Throughout this document, values are a machine-learned model's estimates of what the named functional would produce, not calculations or measurements. Some random noise has been added.

The ML-predicted HSE06 value of the total binding energy (neutral cluster relative to all its separate neutral parts, positive if bound) for a dopant-vacancy complex of composition Al2ZnV in germanium is 1.95 eV.
Applied to the S_i defect bound to the Ge4V complex in Si (Fd-3m), ML-predicted HSE06 gives the trap binding energy (last interstitial only, all species neutral, positive if trapped) as about 4.62 eV.
ML-predicted HSE06 defect binding energy (pair and separate parts all uncharged, positive means bound) for a defect pair in SiGe, ordered as zinc blende (the real alloy is random) with the Sb-on-Ge substitution next to Mg at a site normally held by Si: about 1.6 eV.
Here the neutral-pair binding energy for the nearest-neighbour configuration of the Na interstitial and a single Na atom replacing Ge in SiGe, ordered as zinc blende (the real alloy is random) is given by ML-predicted HSE06 as about 2.0 eV.
Our ML-predicted HSE06 estimate of the pair binding energy (energy of the isolated neutral defects minus that of the neutral pair) for an interstitial vanadium atom as a nearest neighbour of substitutional Cu on the Si site in SiGe (F-43m) is 2.2 eV.
Question: For germanium containing the Pd_i defect attached to the Al2V complex, what is the attachment energy (one extra neutral interstitial joining a neutral cluster, positive if bound) in ML-predicted HSE06? Answer: 3.05 eV.
Estimated pairwise binding energy for the nearest-neighbour configuration of Hf on the Si sublattice and the W-on-Si substitution in SiGe, ordered as zinc blende (the real alloy is random) (remark: all defects neutral) (ML-predicted HSE06): 0.5 eV.
